# Properties predicted by machine learning for possibly hypothetical materials

With ML-PBE0, we obtain for Gd2HfSi2O8Cl2 [P-1] a density of 5.66 g/cc.
With ML-r2SCAN+U, we obtain for Ca5Ta4O15 [P321] a density of 6.41 g/cc.